crystal  space group  theory  hyperbolic bandwidth [eV]
orthorhombic Zr2Ti3Si4  Cmce, orthorhombic  ML-r2SCAN  0.000
tetragonal AlAuNi4  P4/mmm, tetragonal  ML-r2SCAN  0.000
monoclinic Y6Co5Si14Os3Pd4  C2, monoclinic  ML-r2SCAN  0.000
monoclinic Sc4Au2O  P2_1/m, monoclinic  ML-r2SCAN  0.000
rhombohedral Zr15Mn6FePt18  R3m, rhombohedral  ML-r2SCAN  0.000
Ni3PtO6  R3  ML-r2SCAN+U  0.000
Ba2Ti7Al4Ir  Pmmn  ML-r2SCAN  0.000
Y9Cu2BAsIr2Rh7  Cmcm  ML-r2SCAN  0.000
tetragonal Al4In2Ga4Cu  P4/mmm, tetragonal  ML-r2SCAN  0.000
Sc8Co4As3Se6S7  P-4m2  ML-r2SCAN  0.071
monoclinic Zr4AuGaN2  C2/m, monoclinic  ML-r2SCAN  0.000
Sr2PdAs2  C2/m  ML-r2SCAN+rVV10  0.385
VW3B4  Pmm2  ML-r2SCAN  0.000
CoNi4Pt3  I4/mmm  ML-r2SCAN  0.000
tetragonal Cu9GaAl2  P4/mmm, tetragonal  ML-r2SCAN  0.000
orthorhombic VSc3Hf4  Pmm2, orthorhombic  ML-r2SCAN  0.000